Surrogate-model predictions for known or invented materials (not first-principles results).

ML-r²SCAN+U run on Mo3O12Sr4V (Pna21) finished: effective mass of electrons = 2.28 m0
ML-r²SCAN+U run on Pb5MnSb2O11 (Cmcm) finished: effective mass of electrons = 0.44 m0
ML-DFT (r2SCAN) run on Ba3Co2O9W (P1) finished: effective mass of electrons = 10.1 m0
ML-DFT (r2SCAN) run on Cl8PtV2 (C2/m) finished: effective mass of electrons = 6.1 m0